Output of a DFT surrogate for known or invented materials (not simulated directly):

At the ML-r²SCAN level, the Fe–Os exchange defect in FeOs₃ (space group P6₃/mmc) (charge: 0) shows an energy to exchange two nearby atoms of 0.26 eV.

At the ML-r²SCAN level, the B–Y exchange defect in Y₃Zr₂SnBiB₂ (space group Pmm2) (charge: 0) shows an energy to exchange two nearby atoms of 5.67 eV.

According to ML-r²SCAN, the Mn–Sb exchange defect in Mn₃Sb (space group Pmmn) (charge: 0) has an energy to exchange two nearby atoms of 1.40 eV.

At the ML-r2SCAN+U level, the Ni–Sb exchange defect in NiSb₂O₆ (space group P4₂/mnm) (charge: 0) shows an energy to exchange two nearby atoms of 2.52 eV.

At the ML-r²SCAN level, the Mg–Zr exchange defect in thiospinel MgZr₂S₄ (charge: 0) shows an energy to exchange two nearby atoms of 0.32 eV.

According to ML-r2SCAN+rVV10, the Po–Be exchange defect in BePo (space group P6₃mc) (charge: 0) has an energy to exchange two nearby atoms of 5.88 eV.

At the ML-r²SCAN level, the Ni–Ti exchange defect in TiNi (space group Pm3̄m) (charge: 0) shows an energy to exchange two nearby atoms of 1.16 eV.

According to ML-r²SCAN, Al and Rh on each other's sites in Ac3Al2RhO9 (space group P-3m1) (charge: 0) has an energy to exchange two nearby atoms of 0.28 eV.

According to ML-r²SCAN, the Ga–Ru exchange defect in Sc₃In₂Ga₄PdRu₂ (space group P3̄m1) (charge: 0) has an energy to exchange two nearby atoms of 0.80 eV.

According to ML-r²SCAN, the Sr–Lu exchange defect in SrLu₂O₄ (space group Fd3̄m) (charge: 0) has an energy to exchange two nearby atoms of 1.07 eV.

According to ML-r²SCAN, the Y–Mg exchange defect in YMgPd₂ (space group P4/mmm) (charge: 0) has an energy to exchange two nearby atoms of 0.33 eV.

According to ML-r²SCAN, the Cu–Ir exchange defect in Ni₆IrCu (space group Fm3̄m) (charge: 0) has an energy to exchange two nearby atoms of -0.22 eV.

At the ML-r²SCAN level, the As–Ca exchange defect in Ca₃(AsO₄)₂ (space group P1̄) (charge: 0) shows an energy to exchange two nearby atoms of 3.86 eV.

At the ML-r²SCAN level, the F–N exchange defect in Ca₂NF (space group Fd3̄m) (charge: 0) shows an energy to exchange two nearby atoms of 1.16 eV.

According to ML-r²SCAN, the Fe–Ru exchange defect in YFe₃Ru₄O₁₂ (space group Im3̄) (charge: 0) has an energy to exchange two nearby atoms of 0.70 eV.

According to ML-r²SCAN, the Mg–Nb exchange defect in Ca₃MgNb₂O₉ (space group P2) (charge: 0) has an energy to exchange two nearby atoms of 0.99 eV.